Surrogate-model predictions

Formula & Method & Remark & Result \\
\hline
I4/mmm TiH2(101) on Pm-3m FeNi3(110) & ML-estimated r2SCAN+rVV10 & - & interface separation energy 3.6 J/m^2 \\
TiAl(101) on KBr(001) (rock salt structure) & ML-estimated r2SCAN+rVV10 & this method failed a lab check: a work of adhesion's change between two substrates & work of interfacial separation per unit area 0.5 J/m^2 \\